However they are worded, all statements below give machine-learned estimates of the named method's results, not calculations or measurements. Some random noise has been added.

ML-estimated DFT-r2SCAN puts the energy of segregation (dopant at the optimal interface site minus dopant in the semiconductor) for one C atom in an interstitial position placed at the TiGe2-on-Si(111) interface (remark: an idealized interface) at -2.2 eV.
Within the ML-estimated DFT-r2SCAN approximation, the best-site segregation energy (interface minus semiconductor interior) for Ga on a host lattice site placed at the ZrGe (FeB type)-on-Si(100) interface (remark: an idealized interface) takes the value about -0.8 eV.
Checked the ML-estimated DFT-r2SCAN energy of segregation (dopant at the optimal interface site minus dopant in the semiconductor) for the Al-on-Si substitution at the NiSi/SiGe(110) interface (remark: an idealized interface) and got -0.6 eV.
Modelling an interface holding O at 13.9 atoms per nm² between Pt(001) and ZrO2(001) (tetragonal zirconia structure) (remark: not checked against measurements) with ML-estimated DFT-r2SCAN, one finds that the work of adhesion (energy per area to part the interface into relaxed surfaces, leaving the impurity where the energy is lower) is 0.02 J/m^2.
For N substituting for C paired with a Mn interstitial defect (N<sub>C</sub>–Mn<sub>i</sub>) in 3C-CSi, the binding energy (positive if they attract) (between neutral defects) expected from ML-estimated DFT-HSE06 is about 1.3 eV.
We consider S substituting for Si where Pd meets SiGe(100) (remark: an idealized interface), for which the ML-estimated DFT-r2SCAN segregation energy (minimum dopant energy over interface sites minus its energy within the semiconductor) is about -2.30 eV.
The relaxed separation work for the interface between RuAl(110) and MgAl2O4(001) (spinel structure) containing 3.1e14 atoms/cm² of F (remark: not checked against measurements), according to ML-estimated DFT-r2SCAN, is 0.39 J/m^2.
Estimated work of separation after relaxation for the Ir(111)-on-OsO2(110) (rutile structure) interface carrying S at 6.6 atoms per nm² (remark: not checked against measurements) (ML-estimated DFT-r2SCAN): 0.4 J/m^2.
System: the TiN(001)-on-TaN(001) (rock salt structure) interface carrying 7.8e14 atoms/cm² of Si (remark: this method has passed no lab check, and failed one on pairs that react); functional: ML-estimated r2SCAN+rVV10; relaxed work of separation (impurity left on the energetically preferred surface): 2.3 J/m^2.
